Estimated by a model fitted to DFT

One K atom in an interstitial position with the K-on-Si substitution as its nearest neighbour in α-quartz SiO2 was studied in surrogate HSE06 (remark: shallow levels aren't counted), where its distance of the -1/-2 level below the conduction band equals 4.11 eV. Within ML-estimated HSE06, Si-site Ga complexed with interstitial vanadium in 4H-SiC (space group P63mc, No. 186) (remark: shallow levels aren't counted) is found to have a transition level below conduction band (+1/0) of 1.17 eV. Within ML-HSE06, a complex of substitutional tin on the gallium sublattice and a manganese atom at an interstitial site in α-GaN (remark: shallow levels aren't counted) is found to have a distance of the +4/+3 level below the conduction band of 3.16 eV. Within ML-predicted HSE06, Mo substituting for W next to Sc in place of one W atom in bulk 2H-WSe2 (remark: shallow levels aren't counted) is found to have a -1/-2 thermodynamic level below the CBM of 0.79 eV. Within surrogate HSE06, the As_O-Se_O complex in bixbyite Y2O3 (remark: shallow levels aren't counted) is found to have a E_C − ε(+2/+1) of 3.55 eV. The V_Hf-V_Hf pair in monoclinic HfO2 (space group P21/c) was studied in ML-predicted HSE06 (remark: shallow levels aren't counted), where its depth of the -3/-4 level below the CBM equals 3.43 eV. One Cl atom in place of a host P atom directly beside one N atom in place of a host P atom in zinc-blende InP (space group F-43m) was studied in ML-HSE06 (remark: shallow levels aren't counted), where its charge transition level (+1/0) below the conduction band minimum equals 0.27 eV. A complex of Ge replacing a La atom and O on the La site in rhombohedral LaAlO3 was studied in estimated HSE06 (remark: shallow levels aren't counted), where its -4/-5 transition level relative to the CBM (downward) equals 0.57 eV. Within estimated hybrid DFT (HSE06), Mo at the Al position neighboring interstitial vanadium in wurtzite aluminum nitride (space group P6₃mc, #186) (remark: shallow levels aren't counted) is found to have a transition level ε(+6/+5) measured down from the CBM of 5.43 eV. A carbon atom occupying an oxygen site next to molybdenum in place of one gallium atom in β-Ga2O3 (space group C2/m) was studied in ML-estimated HSE06 (remark: shallow levels aren't counted), where its transition level below conduction band (+7/+6) equals 3.46 eV. Within ML-HSE06, a complex of iron on the titanium site and a vacant titanium site in anatase TiO2 (remark: shallow levels aren't counted) is found to have a charge transition level (-1/-5) below the conduction band minimum of 1.66 eV. Pt on Si's site next to interstitial Ni in diamond cubic Si was studied in ML-estimated HSE06 (remark: shallow levels aren't counted), where its depth of the 0/-1 level below the CBM equals 0.32 eV. Within ML-estimated HSE06, Fe at an interstitial site in the first coordination shell of the S-on-O substitution in tetragonal SrTiO3 (remark: shallow levels aren't counted) is found to have a +2/+1 thermodynamic level below the CBM of 1.62 eV.